Estimates, from a fitted model

compound | ML-estimated elastic constant c12 [GPa]
Mo₀.₆₂Ti₀.₃₈: 150
Zn6FeSi4O15: 100
Mo₃Sb₃.₈₄Te₃.₁₆: 61
NiCd₃₉Cs₃: 29
Pd₀.₉₉B₀.₀₁: 170
CaLiF₃: 40
CrCoAg: 90
Y6In3Ru: 41
Mo3Sb3.99Te3.01: 61
Cu₀.₆₈Co₁.₃₂YbSbO₆: 110
Zr₂SiO₆: 130
Nd₁.₉₈La₀.₀₂Te₃: 34
Ti0.7Mn0.3: 76
HoNb2Ni6: 130
Mg4ZrSi2C: 44
Al₀.₆₈Ga₀.₁₂Co₆.₃₂W₀.₈₈ (Pm3̄m): 180
Ba₂RuSi₂O₈: 80
Cr₃P₇: 65
Ta₀.₁₁W₀.₈₉: 200
Ga₀.₅Mo₀.₅: 130
PbMg₀.₄Nb₀.₆O₃: 78
Ni₁.₀₅Ti₀.₉₅: 140
Al₀.₈Pd₀.₃₁₆Co₆.₀₀₄W₀.₈₈: 170
LiI₀.₉₇Br₀.₀₃: 14
K5Ga2I8Br3: 7.8
LiBrO3: 19
PbRu₆Y₁₂: 52
Lu₂Sr₃O₆: 90
VGaO₄: 90
Fe₀.₃₁Rh₁.₆₉: 180
Ni₂Sm₂GeO₇: 120
La₀.₆P₀.₄: 40